Machine-learning estimates for known or invented materials:

With ML-r2SCAN+rVV10 with HSE06 band edges, we obtain for B₂O₃(01-11) on a Ca₂SnO₄(101) substrate a valence offset (film less substrate) of -1.4 eV.